Y4Er6MnZn2As3 [P4mm] was studied in ML-r²SCAN+rVV10 (remark: 4f moments left out), where its spin polarisation of current equals 8 %.
Within ML-r²SCAN, AlZn4IrPd2F22 [Cm] is found to have a gap slope with pressure of 2 meV/GPa.